Task: estimate the ML-r²SCAN+rVV10 result for Ag<sub>3</sub>SbSe<sub>4</sub> (space group Pmn2<sub>1</sub>, No. 31).
Answer: transverse speed of sound 1.30 km s⁻¹

Task: estimate the ML-r2SCAN result for Cs<sub>2</sub>AgMg(SCN)<sub>5</sub> (space group Pmn2<sub>1</sub>, No. 31).
Answer: transverse speed of sound 1.49 km s⁻¹